Estimated by a model fitted to DFT

4H-carborundum, pair made of a phosphorus atom occupying a carbon lattice site and a tantalum atom occupying a carbon lattice site / ML-predicted HSE (remark: shallow levels aren't counted) / (2+/1+) defect level above the top of the valence band 2.32 eV
monoclinic HfO2 in P21/c, Mn on Hf's site next to interstitial Na / ML-predicted HSE (remark: shallow levels aren't counted) / (3+/2+) defect level below the bottom of the conduction band 5.39 eV
alpha-Al2O3 in R-3c, Be on Al's site next to F on O's site / surrogate HSE (remark: shallow levels aren't counted) / (0/2-) defect level above the top of the valence band 7.96 eV